Surrogate-model predictions

alpha-Al2O3 [R-3c], 1NN complex of Y occupying one Al site with the C interstitial | ML-HSE06 | complex binding energy with E_F at the conduction band's bottom: 0.72 eV
rutile GeO2, aluminum at a germanium site next to a Li_i interstitial | ML-HSE06 | binding energy for E_F pinned at mid-gap: 0.52 eV
β-Ga2O3, nearest-neighbor pair of Sc substituting for Ga and In substituting for Ga | estimated HSE06 | binding energy for all-neutral constituents: 0.01 eV
beta-SiC, complex of Cl on the C sublattice and Sb on the Si sublattice at nearest-neighbour separation | ML-HSE06 | complex binding energy for total charge +3: -0.93 eV
diamond cubic Si [Fd-3m], N on Si's site next to interstitial vanadium (V, which isn't a vacancy) | ML-DFT-HSE06 | binding energy (positive if they attract) (N_Si(-1) + vanadium_i(+1) → N_Si–vanadium_i(0)): 2.27 eV
zinc-blende GaP, substitutional Cl on the P sublattice paired with O substituting for P | ML-HSE06 | binding energy (positive if they attract) (Cl_P(+1) + O_P(-1) → Cl_P–O_P(0)): 1.05 eV
wurtzite AlN [P63mc], complex of Ga replacing a N atom and a Li_i interstitial | surrogate HSE06 | equilibrium binding energy at the conduction band's bottom: 1.64 eV
diamond-cubic Ge [Fd-3m], nearest-neighbour configuration of Ga substituting for Ge and an extra N atom between lattice sites | ML-HSE06 | charge-neutral pair binding energy: 1.02 eV
wurtzite ZnO [P63mc], nearest-neighbour pair of Mn at an interstitial site and interstitial Li | surrogate HSE06 | binding energy (positive if they attract) (Fermi level at the conduction band's bottom): 0.27 eV
cubic CaF2, Mg on Ca's site next to interstitial Ni | ML-predicted HSE06 | complex binding energy, Mg_Ca(0) + Ni_i(0) → Mg_Ca–Ni_i(0): 0.49 eV
rutile SnO2, nearest-neighbour pair of Ti occupying one Sn site and an extra H atom between lattice sites | ML-HSE06 | binding energy evaluated at the valence band's top: -0.08 eV
hexagonal La2O3, single Li interstitial directly beside Mn at an interstitial site | ML-estimated HSE06 | fixed-charge binding energy (q = +2): 0.09 eV